{"formula": "V2Sr2O7", "sg": "P21/c", "case": "neutral oxygen vacancy, O-rich", "xc": "ML-r2SCAN+U", "ΔEf [eV]": 4.58}
{"formula": "MoYRa2O6", "sg": "P-1", "case": "neutral oxygen vacancy, O-rich", "xc": "ML-r2SCAN+U", "ΔEf [eV]": 5.13}